Estimated by a model fitted to DFT

wurtzite BeO, I_O-Te_O complex
functional: ML-predicted HSE06
remark: shallow levels aren't counted
transition level above valence band (+2/+1): 1.79 eV

β-Ga2O3 (C2/m), N on O's site next to Sn on Ga's site
functional: ML-estimated HSE06
fixed-charge binding energy for N_O(0) + Sn_Ga(+1) → N_O–Sn_Ga(+1): -0.01 eV

monoclinic HfO2, complex of Ta replacing a Hf atom and an extra, interstitial Fe atom
functional: surrogate HSE06
remark: shallow levels aren't counted
transition level above valence band (-2/-3): 5.68 eV

cubic Sc2O3 (Ia-3), Be on Sc's site next to interstitial Co
functional: estimated HSE06
binding energy (attraction positive) for Be_Sc(-1) + Co_i(+3) → Be_Sc–Co_i(+2): 2.3 eV

wurtzite gallium mononitride (P63mc, #186), pair made of a P-on-Ga substitution and the vanadium interstitial
functional: surrogate HSE06
binding energy (positive if they attract) (P_Ga(+2) + vanadium_i(+2) → P_Ga–vanadium_i(+4)): -1.38 eV

InGaZnO4 (P2/m), substitutional Ti on the Zn site immediately neighbouring N on the O sublattice, an ordered alloy
functional: estimated HSE06
complex binding energy with E_F at the conduction band's bottom: 1.23 eV

bulk hexagonal BN, chlorine replacing a nitrogen atom next to oxygen on the nitrogen site
functional: surrogate HSE06
fixed-charge binding energy for Cl_N(0) + O_N(0) → Cl_N–O_N(0): 1.1 eV

c-In2O3, K on the In site paired with a Cl atom at an interstitial site
functional: ML-HSE06
remark: shallow levels aren't counted
CBM-referenced depth of ε(0/-1): 1.85 eV

Hf0.5Zr0.5O2 in hafnia's polar orthorhombic form, with Hf and Zr in alternate (001) planes, Al substituting for Zr directly beside As occupying one Zr site
functional: estimated HSE06
binding energy (attraction positive) for Al_Zr(0) + As_Zr(+1) → Al_Zr–As_Zr(+1): 0.4 eV

low quartz (SiO2), nearest-neighbour configuration of B at a site normally held by Si and one Hf atom in place of a host Si atom
functional: estimated HSE06
Fermi-level-dependent binding energy at mid-gap: 0.31 eV

ZnSe (F-43m), W migration by the interstitial mechanism, zinc-blende, charge +2
functional: ML-r2SCAN
long-range migration barrier: 1.04 eV

3C-SiC (F-43m), As on C's site next to Cl on C's site
functional: ML-estimated HSE06
remark: shallow levels aren't counted
charge transition level (+2/+1) below the conduction band minimum: 0.17 eV

hafnon, HfSiO4, first-neighbour pair formed by a single Sc atom replacing Hf and a single Hf interstitial
functional: ML-estimated HSE06
remark: shallow levels aren't counted
energy of the +2/+1 transition above the valence band top: 4.51 eV

diamond cubic Si, extra Co atom between lattice sites as a nearest neighbour of a single Si interstitial
functional: ML-estimated HSE06
remark: shallow levels aren't counted
(0/-1) level measured from the valence band maximum: 0.95 eV

β-Si3N4, Sb interstitial carrying total charge -1
functional: surrogate r2SCAN
migration energy: 0.34 eV

rutile GeO2 (P42/mnm), Sn on the Ge site beside Se at an O site
functional: surrogate HSE06
reaction energy gain for Se_O(+1) + Sn_Ge(0) → Se_O–Sn_Ge(+1): -0.1 eV